Estimates for ideal, clean interfaces

Compound  Functional  Remark  Work per unit area to separate the interface into two free surfaces [J/m^2]
Pmmn Ag3Sn(001) on R-3m RbTbSe2(10-14)  ML-estimated r2SCAN+rVV10  this method failed a lab check: work of separation  0.55